Estimated by a model fitted to DFT

crystal	method	remark	W$_{sep}$ [J/m^2]
Pm-3m LaZn(110) on Cmcm ZrSi2(021)	ML-predicted r2SCAN+rVV10	-	2.6
ZrPtGe(100)/LaMg$_{2}$(100) interface	ML-predicted r2SCAN+rVV10	-	2.67
Fm-3m ThN(100) on Pcca BiGaO3(100)	ML-predicted r2SCAN+rVV10	this method failed a lab check: work of separation	3.09
YGe$_{3}$(021)/silver bromide (110) interface	ML-predicted r2SCAN+rVV10	this method failed a lab check: work of separation	1.17
V$_{2}$GaC(10$\bar{1}$0)/cubic lanthanum(111) interface	ML-predicted r2SCAN+rVV10	-	2.23
Co$_{2}$MnGa(110)/potassium phosphide (10$\bar{1}$0) interface	ML-predicted r2SCAN+rVV10	this method failed a lab check: work of separation	0.72
Pm-3m LaCd(100) on I4/m Ti5Se4(100)	ML-predicted r2SCAN+rVV10	-	1.33
copper diselenide (001)/Ti$_{3}$B$_{4}$(001) interface	ML-predicted r2SCAN+rVV10	-	3.32